Q: What does ML-r2SCAN shifted to the HSE06 gap give for orthorhombic Li2NbCuSe2S2 (Cmm2)?
A: The Δn (long-wavelength limit) is 0.153.

Q: What does ML-r2SCAN+U shifted to the HSE06 gap give for tetragonal Sr4Mn3F12 (I4_1/amd)?
A: The Δn (long-wavelength limit) is 0.0122.

Q: What does ML-r2SCAN shifted to the HSE06 gap give for monoclinic LiTa3O8 (Cm)?
A: The Δn (long-wavelength limit) is 0.070.

Q: What does ML-r2SCAN+rVV10 shifted to the HSE06 gap give for triclinic C16H21ClNHg (P-1)?
A: The Δn (long-wavelength limit) is 0.231.

Task: estimate the ML-r2SCAN+rVV10 shifted to the HSE06 gap result for monoclinic CdAl2At8 (C2/m).
Answer: Δn (long-wavelength limit) 0.100

Q: What does ML-r2SCAN+rVV10 shifted to the HSE06 gap give for orthorhombic Rb2SnI4 (Cmmm)?
A: The Δn (long-wavelength limit) is 0.044.

Task: estimate the ML-r2SCAN shifted to the HSE06 gap result for orthorhombic SrVOF5 (Pbcm).
Answer: Δn (long-wavelength limit) 0.097

Q: What does ML-r2SCAN+rVV10 shifted to the HSE06 gap give for triclinic C11H12CoN2O4 (P-1)?
A: The Δn (long-wavelength limit) is 0.252.

Task: estimate the ML-r2SCAN shifted to the HSE06 gap result for rhombohedral RbTl2Rh3F12 (R-3m).
Answer: Δn (long-wavelength limit) 0.065

Task: estimate the ML-r2SCAN+rVV10 shifted to the HSE06 gap result for orthorhombic NaPb2OsBr8 (Pnnm).
Answer: Δn (long-wavelength limit) 0.158

Task: estimate the ML-r2SCAN+rVV10 shifted to the HSE06 gap result for monoclinic Rb2CdAsH (P2_1/m).
Answer: Δn (long-wavelength limit) 0.41

Q: What does ML-r2SCAN shifted to the HSE06 gap give for rhombohedral Ca3ScRhO6 (R-3c)?
A: The Δn (long-wavelength limit) is 0.135.

Task: estimate the ML-r2SCAN shifted to the HSE06 gap result for monoclinic B3Cl2O3F (C2).
Answer: Δn (long-wavelength limit) 0.136

Q: What does ML-r2SCAN+U shifted to the HSE06 gap give for triclinic SrMn2(P2O7)2 (P-1)?
A: The Δn (long-wavelength limit) is 0.113.

Task: estimate the ML-r2SCAN+rVV10 shifted to the HSE06 gap result for NaPrTe4 (P4/nbm).
Answer: Δn (long-wavelength limit) 0.91

Q: What does ML-r2SCAN shifted to the HSE06 gap give for monoclinic RbNaMgO2 (C2/c)?
A: The Δn (long-wavelength limit) is 0.0236.

Task: estimate the ML-r2SCAN shifted to the HSE06 gap result for monoclinic Tl3Cr3TiS8 (C2/m).
Answer: Δn (long-wavelength limit) 0.144

Task: estimate the ML-r2SCAN shifted to the HSE06 gap result for tetragonal BaAc2Bi2PtO8 (P4/mbm).
Answer: Δn (long-wavelength limit) 0.056

Q: What does ML-r2SCAN shifted to the HSE06 gap give for monoclinic LuSb(PO4)2(SO4) (Cc)?
A: The Δn (long-wavelength limit) is 0.0130.

Q: What does ML-r2SCAN shifted to the HSE06 gap give for tetragonal Sr2CaSi2O7 (P-42_1m)?
A: The Δn (long-wavelength limit) is 0.0118.

Task: estimate the ML-r2SCAN+rVV10 shifted to the HSE06 gap result for rhombohedral Ba2In2Te3 (R-3m).
Answer: Δn (long-wavelength limit) 0.133

Q: What does ML-r2SCAN shifted to the HSE06 gap give for monoclinic MgAu2F12 (C2/c)?
A: The Δn (long-wavelength limit) is 0.0141.

Task: estimate the ML-r2SCAN shifted to the HSE06 gap result for tetragonal TlOsO4 (I4_1/a).
Answer: Δn (long-wavelength limit) 0.126

Q: What does ML-r2SCAN+rVV10 shifted to the HSE06 gap give for Tl5ICl4 (C2/m)?
A: The Δn (long-wavelength limit) is 0.0069.